- Li2SiSe2S [#36]: ML-r²SCAN+SOC valence-band spin splitting 2.59 meV
- Ti3H3NOS2 [#14]: ML-r²SCAN+SOC valence-band spin splitting 0.00 meV
- PbHfSnO5 [C2/c]: ML-r²SCAN+SOC valence-band spin splitting 0.00 meV
- KGaF3 [#2]: ML-r²SCAN+SOC valence-band spin splitting 0.00 meV
- C14H12ClCrN2O4 [#15]: ML-r²SCAN+SOC valence-band spin splitting 0.00 meV
- SeMg [Fddd]: ML-r²SCAN+SOC valence-band spin splitting 0.00 meV
- NaYAg3F7 [P-1]: ML-r²SCAN+SOC valence-band spin splitting 0.00 meV
- C24H32MgBr4O14S2 [#2]: ML-r²SCAN+SOC valence-band spin splitting 0.00 meV
- K2Mg3Cl8 [#12]: ML-r²SCAN+SOC valence-band spin splitting 0.00 meV
- RuTeS [#60]: ML-r²SCAN+SOC valence-band spin splitting 0.00 meV
- Rb3TeO3H3 [#146]: ML-r²SCAN+SOC valence-band spin splitting 7.75 meV
- Tl3Ag3Mo2O6F6 [#4]: ML-r²SCAN+SOC valence-band spin splitting 5.26 meV
- RbLiCrO4 [P63]: ML-r²SCAN+SOC valence-band spin splitting 0.00 meV
- Ag2HgSiO2S2 [#5]: ML-r²SCAN+SOC valence-band spin splitting 18.57 meV
- K2HfGe2O7 [#15]: ML-r²SCAN+SOC valence-band spin splitting 0.00 meV
- Ga2Sn2O5 [#15]: ML-r²SCAN+SOC valence-band spin splitting 0.00 meV
- Li2BaCaAsP [#156]: ML-r²SCAN+SOC valence-band spin splitting 0.02 meV
- Ba(XeF2)5(AsF6)2 [#69]: ML-r²SCAN+SOC valence-band spin splitting 0.00 meV
- Pb2(C2O4)Cl2 [C2/m]: ML-r²SCAN+SOC valence-band spin splitting 0.00 meV
- TlTaF6 [#166]: ML-r²SCAN+SOC valence-band spin splitting 0.00 meV
- NbSeSBr2 [#2]: ML-r²SCAN+SOC valence-band spin splitting 0.00 meV
- LaSbO3 [#14]: ML-r²SCAN+SOC valence-band spin splitting 0.00 meV
- Rh2(TeO3)3 [#176]: ML-r²SCAN+SOC valence-band spin splitting 0.00 meV
- K6PbI8 [R-3]: ML-r²SCAN+SOC valence-band spin splitting 0.00 meV
- CaFeB2O5 [#14]: ML-r²SCAN+SOC valence-band spin splitting 0.00 meV
- ordered Rb0.5K1.5S [#115]: ML-r²SCAN+SOC valence-band spin splitting 0.01 meV
- Zn2MgZrS5 [Cmc21]: ML-r²SCAN+SOC valence-band spin splitting 0.02 meV
- FrTlAl2Cl8 [#148]: ML-r²SCAN+SOC valence-band spin splitting 0.00 meV
- LiNdP4N8 [Pnma]: ML-r²SCAN+SOC valence-band spin splitting 0.00 meV
- MgAl2TeO8 [P-1]: ML-r²SCAN+SOC valence-band spin splitting 0.00 meV
- Ti4Tl2Ag2TeO12 [#12]: ML-r²SCAN+SOC valence-band spin splitting 0.00 meV
- RaMg6BeO8 [#194]: ML-r²SCAN+SOC valence-band spin splitting 0.00 meV